{"formula": "C10H17N3O6", "sg": "No. 2", "xc": "ML-G0W0 with spin-orbit coupling", "estimated energy gap [eV]": 6.51}
{"formula": "Ca3Cr4Re12Si2As12", "sg": "P42/n", "case": "(210) surface", "xc": "ML-r2SCAN", "workfunction [eV]": 4.37}